ML-HSE06 predicts that C12F19CuN5O2Se in P-1 has an estimated band gap E_g of 3.50 eV.
ML-HSE06+D3 predicts that Ag2MgSiS4 in I-42m has an estimated band gap E_g of 2.71 eV.
ML-G0W0 with spin-orbit coupling gives Bi2TeS2 in P63mc an estimated band gap E_g of 0.84 eV.
ML-HSE06 predicts that La23GdO32Br8 in P4mm has an estimated band gap E_g of 4.39 eV.
ML-HSE06 predicts that BaSiSe3 in C2/m has an estimated band gap E_g of 2.81 eV.
ML-HSE06 predicts that Rb2MnSe2 in Ibam has an estimated band gap E_g of 3.15 eV.
an ML model of an optimally tuned hybrid with spin-orbit coupling gives perovskite GdInO3 an estimated band gap E_g of 4.73 eV.
ML-HSE06 gives NaPtAtO6 in P312 an estimated band gap E_g of 1.96 eV.
ML-G0W0 with spin-orbit coupling predicts that K2NbAsO6 in Fm-3m has an estimated band gap E_g of 3.41 eV.
ML-HSE06 predicts that AlGe2As in R3m has an estimated band gap E_g of 1.01 eV.
ML-HSE06 predicts that Ba2Zn2Hg4GeW2S14 in P-1 has an estimated band gap E_g of 1.84 eV.
ML-HSE06 gives Ca3Mg2Al10O20 in P6322 an estimated band gap E_g of 5.75 eV.
ML-GW (G0W0@r2SCAN) gives CaC2O5 in Pc an estimated band gap E_g of 9.20 eV.
ML-HSE06 predicts that Zn3Be2O5 in Cmc21 has an estimated band gap E_g of 4.11 eV.
ML-GW (G0W0@r2SCAN) gives Ga2GeBi3S3 in C2/m an estimated band gap E_g of 0.63 eV.
ML-HSE06 gives Mg6BeZnS8 in R-3 an estimated band gap E_g of 3.79 eV.
ML-HSE06 gives K3Rb2Au5 in R-3m an estimated band gap E_g of 1.27 eV.
ML-QSGW predicts that Pb2Zr3O8 in C2/m has an estimated band gap E_g of 5.13 eV.
ML-HSE06 gives KAlGeO4 in P63 an estimated band gap E_g of 5.77 eV.
ML-HSE06 gives LiMg6GaO8 in Fm-3m an estimated band gap E_g of 6.35 eV.
ML-HSE06 gives Y2TiO5 in Cmcm an estimated band gap E_g of 4.96 eV.
ML-HSE06 predicts that NiCO3 in P6322 has an estimated band gap E_g of 5.05 eV.
ML-HSE06 predicts that C12H14N4 in P-1 has an estimated band gap E_g of 3.81 eV.
ML-HSE06 predicts that Rb13Ag2P5 in P-3m1 has an estimated band gap E_g of 1.10 eV.
ML-HSE06 gives Y2ScAlMo15N13 in P4/mmm an estimated band gap E_g of 0.00 eV.
ML-HSE06 gives Tl2Bi7Pb2Se15 in R-3c an estimated band gap E_g of 0.00 eV.
an ML model of an optimally tuned hybrid with spin-orbit coupling predicts that Na2ScAlS4 in P2/m has an estimated band gap E_g of 3.31 eV.
ML-HSE06 predicts that Mn3SbAs2O15 in Pnma has an estimated band gap E_g of 2.62 eV.
ML-HSE06 predicts that LiSi6O13 in C2/m has an estimated band gap E_g of 3.91 eV.
ML-HSE06 predicts that C10H12IN3O6S in P21/m has an estimated band gap E_g of 3.36 eV.
ML-HSE06 gives AcGeSbO6 in P-31c an estimated band gap E_g of 5.29 eV.
ML-HSE06 gives Sr6Yb3Gd6Cu4O19 in R-3m an estimated band gap E_g of 0.58 eV.